Sc2Cu3Sb8Al6 (R-3m) by ML-r2SCAN meta-GGA => phonon-limited resistivity at 300 K 37 μΩ cm
Sc3Hf3N5 (C2/m) by ML-DFT (PBEsol) => phonon-limited resistivity at 300 K 22 μΩ cm
TiAg3 (Pm-3m) by ML-r2SCAN meta-GGA => phonon-limited resistivity at 300 K 29 μΩ cm
Ca5Au2Ga (I4/mcm) by ML-DFT (PBEsol) => phonon-limited resistivity at 300 K 58 μΩ cm
Ti5CuZn4 (Pmma) by ML-r2SCAN meta-GGA => phonon-limited resistivity at 300 K 51 μΩ cm
Sr12Ca6CuNi2Ir3 (I-4m2) by ML-r2SCAN meta-GGA => phonon-limited resistivity at 300 K 50 μΩ cm
Li9B10C10 (R-3m) by ML-r2SCAN meta-GGA => phonon-limited resistivity at 300 K 17 μΩ cm
BaFe2 (Fd-3m) by ML-r2SCAN meta-GGA => phonon-limited resistivity at 300 K 68 μΩ cm